Estimated by a model fitted to DFT

Calculations on a complex of scandium on the hafnium site and tungsten on the hafnium site in polar orthorhombic hafnium(IV) oxide in Pca2₁ with ML-HSE06 (remark: shallow levels aren't counted) yield a (2−/4−) thermodynamic transition level above the valence band edge of 5.28 eV.
With surrogate HSE06, we obtain for a complex of boron on the gallium site and chlorine on the antimony site in gallium(III) antimonide (GaSb) (remark: shallow levels aren't counted) a (2+/1+) thermodynamic transition level above the valence band edge of 0.28 eV.
Calculations on a complex of sodium on the gallium site and sulfur on the oxygen site in β-gallium sesquioxide in C2/m with estimated HSE06 (remark: shallow levels aren't counted) yield a (2+/0) thermodynamic transition level above the valence band edge of 2.11 eV.
With ML-HSE06, we obtain for a complex of gallium on the oxygen site and sodium on the zirconium site in monoclinic zirconium(IV) oxide in P2₁/c (remark: shallow levels aren't counted) a (4+/2+) thermodynamic transition level above the valence band edge of 1.2 eV.
Calculations on Ga on N's site next to Na on Si's site in β-Si3N4 in P63/m with ML-HSE06 (remark: shallow levels aren't counted) yield a (4+/3+) thermodynamic transition level above the valence band edge of 0.3 eV.
Calculations on Ag on C's site next to Be on C's site in C in Fd-3m with estimated HSE06 (remark: shallow levels aren't counted) yield a (2−/3−) thermodynamic transition level above the valence band edge of 4.87 eV.
Calculations on a complex of fluorine on the arsenic site and manganese on the gallium site in gallium monoarsenide (GaAs) with surrogate HSE06 (remark: shallow levels aren't counted) yield an acceptor ionization energy (0/1−) of 1.04 eV.
Calculations on a complex of boron on the carbon site and indium on the carbon site in 4H-carborundum in P6₃mc with estimated HSE06 (remark: shallow levels aren't counted) yield a (1−/2−) thermodynamic transition level above the valence band edge of 2.37 eV.
With estimated HSE06, we obtain for a complex of tellurium on the oxygen site and yttrium on the oxygen site in cubic yttrium sesquioxide (remark: shallow levels aren't counted) a (2−/3−) thermodynamic transition level above the valence band edge of 5.6 eV.
Calculations on a complex of germanium on the calcium site and a vacancy on the fluorine sublattice in fluorite calcium difluoride with ML-HSE06 (remark: shallow levels aren't counted) yield a (1+/0) thermodynamic transition level above the valence band edge of 6.82 eV.
With surrogate HSE06, we obtain for Al on Si's site next to interstitial Cr in Si2N2O in Cmc21 (remark: shallow levels aren't counted) a (1+/0) thermodynamic transition level above the valence band edge of 2.17 eV.
With ML-predicted HSE06, we obtain for C on Ga's site next to Si on Ga's site in zinc-blende GaP in F-43m (remark: shallow levels aren't counted) a (2+/0) thermodynamic transition level above the valence band edge of 1.21 eV.
Calculations on a complex of yttrium on the gallium site and a fluorine interstitial in gallium mononitride (GaN) with ML-estimated HSE06 (remark: shallow levels aren't counted) yield an acceptor ionization energy (0/1−) of 0.63 eV.
Calculations on a complex of zinc on the silicon site and a potassium interstitial in quartz (silicon(IV) oxide) in P3₂21 with ML-estimated HSE06 (remark: shallow levels aren't counted) yield an acceptor ionization energy (0/1−) of 1.84 eV.
With ML-predicted HSE06, we obtain for a complex of silicon on the nitrogen site and yttrium on the boron site in hexagonal boron nitride (remark: shallow levels aren't counted) a (2+/1+) thermodynamic transition level above the valence band edge of 1.5 eV.
Calculations on a complex of oxygen on the arsenic site and zinc on the boron site in cubic boron monoarsenide in F4̄3m with ML-predicted HSE06 (remark: shallow levels aren't counted) yield a (1−/2−) thermodynamic transition level above the valence band edge of 1.81 eV.
Calculations on a complex of manganese on the zirconium site and a vacancy on the oxygen sublattice in ordered Hf₀.₅Zr₀.₅O₂ in Pc (alloy with ordered site occupancy) with surrogate HSE06 (remark: shallow levels aren't counted) yield a (3−/4−) thermodynamic transition level above the valence band edge of 5.43 eV.
Calculations on a complex of silver on the tin site and magnesium on the tin site in rutile tin(IV) oxide in P4₂/mnm with ML-estimated HSE06 (remark: shallow levels aren't counted) yield an acceptor ionization energy (0/1−) of 1.01 eV.
With ML-predicted HSE06, we obtain for a complex of silver on the silicon site and an iron interstitial in hafnium(IV) silicate (HfSiO₄) in I4₁/amd (remark: shallow levels aren't counted) a (2−/3−) thermodynamic transition level above the valence band edge of 5.61 eV.
With ML-estimated HSE06, we obtain for interstitial Li next to interstitial O in wurtzite AlN in P63mc (remark: shallow levels aren't counted) a (1+/1−) thermodynamic transition level above the valence band edge of 2.58 eV.
Calculations on a complex of germanium on the aluminum site and magnesium on the aluminum site in rhombohedral lanthanum aluminium oxide in R3̄c with ML-HSE06 (remark: shallow levels aren't counted) yield a (2+/1+) thermodynamic transition level above the valence band edge of 0.1 eV.
With ML-predicted HSE06, we obtain for a complex of tantalum on the zinc site and a vacancy on the tellurium sublattice in zinc telluride (ZnTe) (remark: shallow levels aren't counted) an acceptor ionization energy (0/1−) of 1.84 eV.
With surrogate HSE06, we obtain for a complex of bromine on the oxygen site and silicon on the aluminum site in alpha-aluminum(III) oxide (remark: shallow levels aren't counted) an acceptor ionization energy (0/1−) of 7.21 eV.
Calculations on a complex of silicon on the lanthanum site and a hydrogen interstitial in hexagonal lanthanum sesquioxide with ML-predicted HSE06 (remark: shallow levels aren't counted) yield a (2+/0) thermodynamic transition level above the valence band edge of 3.14 eV.
Calculations on a complex of sulfur on the germanium site and zirconium on the germanium site in zinc-blende Si₀.₅Ge₀.₅ in F4̄3m (alloy with ordered site occupancy) with surrogate HSE06 (remark: shallow levels aren't counted) yield a (1+/0) thermodynamic transition level above the valence band edge of 0.6 eV.
With surrogate HSE06, we obtain for a complex of sulfur at a substitutional site and a manganese interstitial in elemental silicon (Si) (remark: shallow levels aren't counted) a (1+/0) thermodynamic transition level above the valence band edge of 1.03 eV.
Calculations on a complex of manganese on the indium site and titanium on the indium site in indium gallium zinc oxide (InGaZnO₄) in P2/m (alloy with ordered site occupancy) with surrogate HSE06 (remark: shallow levels aren't counted) yield a (2+/1+) thermodynamic transition level above the valence band edge of 0.57 eV.
With ML-predicted HSE06, we obtain for a complex of sodium on the magnesium site and sulfur on the oxygen site in magnesium monoxide (MgO) (remark: shallow levels aren't counted) a (3+/1+) thermodynamic transition level above the valence band edge of 0.68 eV.
With ML-predicted HSE06, we obtain for a complex of molybdenum on the indium site and a nitrogen interstitial in CuAu-type In₀.₅Ga₀.₅As (alloy with ordered site occupancy) (remark: shallow levels aren't counted) a (1+/0) thermodynamic transition level above the valence band edge of 0.08 eV.
With ML-HSE06, we obtain for Cu on Al's site next to Ni on Al's site in zinc-blende AlAs in F-43m (remark: shallow levels aren't counted) a (1−/2−) thermodynamic transition level above the valence band edge of 0.94 eV.
With ML-predicted HSE06, we obtain for a complex of phosphorus on the sulfur site and a carbon interstitial in 2H-tungsten(IV) sulfide (remark: shallow levels aren't counted) a (1+/1−) thermodynamic transition level above the valence band edge of 1.27 eV.
Calculations on a complex of calcium on the copper site and titanium on the copper site in cuprite (red copper oxide) with surrogate HSE06 (remark: shallow levels aren't counted) yield a (1+/0) thermodynamic transition level above the valence band edge of 1.33 eV.